# Machine-learning estimates for known or invented materials

## Fd-3m HfMo2(100) on P63mc ZnS(0001)A
ML-r²SCAN+rVV10 with HSE06 band edges results
remark: this method failed a lab check
electron barrier: 1.4 eV

## P4/mbm Hf3Si2(100) on Pbam Bi2Al4O9(001)
ML-r²SCAN+rVV10 with HSE06 band edges results
remark: this method failed a lab check
electron barrier: 1.0 eV

## CaIr<sub>2</sub>P<sub>2</sub>(10-10) covered by MoP(10-10)
ML-r²SCAN+rVV10 with HSE06 band edges results
remark: this method failed a lab check
electron barrier: 0.5 eV

## Pm-3n V3Sb(110) on Pa-3 MgTe2(100)
ML-r²SCAN+rVV10 with HSE06 band edges results
remark: this method failed a lab check
electron barrier: 0.8 eV

## Cd<sub>2</sub>GeAs<sub>4</sub>(001) covered by In(001)
ML-r²SCAN+rVV10 with HSE06 band edges results
remark: this method failed a lab check
electron barrier: 0.6 eV

## Fm-3m InTe(100) on Pnma Hg2BeF4(001)
ML-r²SCAN+rVV10 with HSE06 band edges results
remark: this method failed a lab check
electron barrier: 0.8 eV

## I4/mmm HfH2(101) on P42/nmc ZrO2(001)
ML-r²SCAN+rVV10 with HSE06 band edges results
remark: this method failed a lab check
electron barrier: 1.0 eV

## RbLuO<sub>2</sub>(10-11) covered by CoSi<sub>2</sub>(111)
ML-r²SCAN+rVV10 with HSE06 band edges results
remark: this method failed a lab check
electron barrier: 2.5 eV

## tetragonal BaTiO<sub>3</sub>(110) covered by NiAl(110)
ML-r²SCAN+rVV10 with HSE06 band edges results
remark: this method failed a lab check
electron barrier: 0.0 eV

## Fm-3m Au(100) on Pnma SrPbO3(001)
ML-r²SCAN+rVV10 with HSE06 band edges results
remark: this method failed a lab check
electron barrier: -0.2 eV

## cubic SrZrO<sub>3</sub>(110) covered by NbTe<sub>2</sub>(20-1)
ML-r²SCAN+rVV10 with HSE06 band edges results
remark: this method failed a lab check
electron barrier: 2.7 eV

## BAs(110) covered by Nb<sub>3</sub>B<sub>4</sub>(001)
ML-r²SCAN+rVV10 with HSE06 band edges results
remark: this method failed a lab check
electron barrier: 1.5 eV

## Cmcm TiSi2(010) on R-3 La4Ti3O12(0001)
ML-r²SCAN+rVV10 with HSE06 band edges results
remark: this method failed a lab check
electron barrier: 0.4 eV

## SnC(110) (F-43m) covered by BaPd(010)
ML-r²SCAN+rVV10 with HSE06 band edges results
remark: this method failed a lab check
electron barrier: 0.1 eV

## rhombohedral MoS<sub>2</sub>(0001) covered by TiSe<sub>2</sub>(0001)
ML-r²SCAN+rVV10 with HSE06 band edges results
remark: this method failed a lab check
electron barrier: 1.0 eV

## CdTe(100) covered by Pb(111)
ML-r²SCAN+rVV10 with HSE06 band edges results
remark: this method failed a lab check
electron barrier: 0.4 eV